Calculated results with some random noise added

Within approximate HSE06, Ti on Si's site next to a vacancy of Si in 4H-SiC (P63mc) (remark: Ti_Si–v_Si(+1) can rearrange into a lower defect; Ti_Si–v_Si(0) can rearrange into a lower defect; Ti_Si–v_Si can rearrange into a lower defect) is found to have a distance of the +1/0 level below the conduction band of 3.33 eV.
The Ca_Hf-Lu_Hf pair in monoclinic HfO2 was studied in approximate HSE06 (remark: the host may rearrange around Ca_Hf–Lu_Hf(0); the host may rearrange around Ca_Hf–Lu_Hf(-1)), where its 0/-1 charge-state transition energy above the VBM equals 0.86 eV.
Within approximate HSE06, a complex of Ca substituting for Al and a Ca atom occupying an Al site in α-Al2O3 (R-3c) (remark: the host may rearrange around Ca_Al–Ca_Al(+2); the host may rearrange around Ca_Al–Ca_Al(+1)) is found to have a thermodynamic charge transition level (+2/+1) from the valence band of 0.4 eV.
The nearest-neighbour configuration of a single Hf vacancy and one Si atom in place of a host Hf atom in Hf0.5Zr0.5O2 in hafnia's polar orthorhombic form, with Hf and Zr in alternate (001) planes was studied in approximate HSE06 (remark: Si_Hf–v_Hf(+1) can rearrange into a lower defect; the host may rearrange around Si_Hf–v_Hf(+1); a lower state of Si_Hf–v_Hf(+1) may be missing; v_Hf(0) can rearrange into a lower defect; the host may rearrange around v_Hf(0); v_Hf can rearrange into a lower defect), where its binding energy (positive if they attract) (Si_Hf(+1) + v_Hf(0) → Si_Hf–v_Hf(+1)) equals 1.14 eV.
Within approximate HSE06, N on As's site next to Zn on Ga's site in zinc-blende GaAs is found to have a binding energy of the complex formed via N_As(0) + Zn_Ga(-1) → N_As–Zn_Ga(-1) of -0.02 eV.
A nearest-neighbor pair of a H_i interstitial and substitutional C on the Si sublattice in beta-Si3N4 (P63/m) was studied in approximate HSE06, where its neutral-state association energy equals 1.94 eV.